Values estimated by a neural network for possibly hypothetical materials

When BaPt3Cu5 (Cmcm) is calculated with ML-DFT-r2SCAN, the reflectivity (633 nm) is 57.8 %.